* Fm-3m BaSe(100) on C2221 BaNb2O6(010): ML-r2SCAN+rVV10 with HSE06 band edges hole barrier from BaSe into BaNb2O6 2.7 eV
* P6_3/mmc MgMoN2(10-12)/Pnma Bi2S3(100): ML-r2SCAN+rVV10 with HSE06 band edges hole barrier from MgMoN2 into Bi2S3 1.6 eV
* P3_121 GeO2(10-11)/P6_3/mmc MoTe2(0001): ML-r2SCAN+rVV10 with HSE06 band edges hole barrier from GeO2 into MoTe2 -3.7 eV
* I-42d CuAlS2(110) on R-3m BaNiF6(10-10): ML-r2SCAN+rVV10 with HSE06 band edges hole barrier from CuAlS2 into BaNiF6 2.9 eV
* P4_2/mnm MgF2(100)/4H SiC(11-20): ML-r2SCAN+rVV10 with HSE06 band edges hole barrier from MgF2 into SiC -5.4 eV
* P-3m1 SrMg2N2(0001)/P-4m2 Ga2AsP(100) [zincblende (110)]: ML-r2SCAN+rVV10 with HSE06 band edges hole barrier from SrMg2N2 into Ga2AsP -0.4 eV
* Pna2_1 ZnSiN2(010)/R-3m NaInSe2(10-14): ML-r2SCAN+rVV10 with HSE06 band edges hole barrier from ZnSiN2 into NaInSe2 -0.5 eV
* P4/mbm RbAlF4(001) on I41/amd ScVO4(100): ML-r2SCAN+rVV10 with HSE06 band edges hole barrier from RbAlF4 into ScVO4 0.7 eV
* I4/mmm Na2HgO2(001)/Pca2_1 Bi2MoO6(100): ML-r2SCAN+rVV10 with HSE06 band edges hole barrier from Na2HgO2 into Bi2MoO6 1.1 eV
* Fm-3m KCl(100)/Pnma GdScO3(110): ML-r2SCAN+rVV10 with HSE06 band edges (remark: 4f levels left out) hole barrier from KCl into GdScO3 -1.4 eV
* I4/mmm SnF4(001) on I41/a SrMoO4(101), fit 2: ML-r2SCAN+rVV10 with HSE06 band edges hole barrier from SnF4 into SrMoO4 -4.7 eV
* P-4m2 AlInAs2(100) [zincblende (110)]/P-43m Cu3NbS4(110): ML-r2SCAN+rVV10 with HSE06 band edges hole barrier from AlInAs2 into Cu3NbS4 0.9 eV
* Pm-3m Ca3PN(110)/Fm-3m Mg2Sn(110): ML-r2SCAN+rVV10 with HSE06 band edges hole barrier from Ca3PN into Mg2Sn -0.4 eV
* P31c Si3N4(10-10)/P-3m1 CaCd2Sb2(10-11): ML-r2SCAN+rVV10 with HSE06 band edges hole barrier from Si3N4 into CaCd2Sb2 -2.5 eV
* Fm-3m NaH(100)/P4mm BaTiO3(100): ML-r2SCAN+rVV10 with HSE06 band edges hole barrier from NaH into BaTiO3 0.9 eV
* R-3c Ga2O3(0001)/Fddd RuGa2(001): ML-r2SCAN+rVV10 with HSE06 band edges hole barrier from Ga2O3 into RuGa2 -3.7 eV
* Pnma YCuS2(100)/Fm-3m SnTe(110): ML-r2SCAN+rVV10 with HSE06 band edges hole barrier from YCuS2 into SnTe -1.7 eV
* P4/ncc Sr3SiO5(110)/R-3m MgAl2Se4(0001): ML-r2SCAN+rVV10 with HSE06 band edges hole barrier from Sr3SiO5 into MgAl2Se4 0.3 eV
* C2/m Zn2V2O7(021)/Fd-3m Si(111): ML-r2SCAN+rVV10 with HSE06 band edges hole barrier from Zn2V2O7 into Si -2.5 eV
* Pm-3m ScF3(110)/Pnma ThS2(011): ML-r2SCAN+rVV10 with HSE06 band edges hole barrier from ScF3 into ThS2 -5.3 eV
* Pnma LaInO3(110)/I-4m2 KGa3(110): ML-r2SCAN+rVV10 with HSE06 band edges hole barrier from LaInO3 into KGa3 -3.2 eV
* Fm-3m SrSe(100) on Fddd Sc2Se3(001), fit 2: ML-r2SCAN+rVV10 with HSE06 band edges hole barrier from SrSe into Sc2Se3 -0.5 eV
* Fdd2 TiP2S6(100)/P4_2/m La2Pd2O5(110): ML-r2SCAN+rVV10 with HSE06 band edges hole barrier from TiP2S6 into La2Pd2O5 -0.7 eV
* Pnma Nd2S3(101)/Ia-3 Y2O3(110): ML-r2SCAN+rVV10 with HSE06 band edges (remark: 4f levels left out) hole barrier from Nd2S3 into Y2O3 2.0 eV